hexagonal Ba₃Yb₂SeO₉ in P6₃mc, #186
functional: ML-r2SCAN
highest phonon frequency: 753 cm-1

LiLa2Te2AuSe2 in I-42d
functional: ML-r²SCAN+rVV10
electron mass (in the ab plane): 0.63 m_e

C6H8ClReO in P21/c
functional: ML-r²SCAN+rVV10
hole density of states mass: 12.2 m_e

tetragonal TiAlFe₂Ni₁₂ in I4̄, #82
functional: ML-r2SCAN
largest spin moment within a sphere: 3.20 μB

tetragonal Sr₂CaPt₄In₃ in P4̄m2, #115
functional: ML-r2SCAN
mean interband ε2 from 800 to 2500 nm: 34.2

triclinic Ta₁₁Ti₂V₆Mo₄ in P1̄, #2
functional: ML-r2SCAN
lowest plasmon: 16.8 eV

KPr2GaAsH7 in P3m1
functional: ML-r²SCAN + spin-orbit coupling
conduction spin splitting: 0.2 meV

tetragonal BeInAlTe₄ in I4̄, #82
functional: ML-r²SCAN+rVV10
cohesive energy: 3.36 eV/atom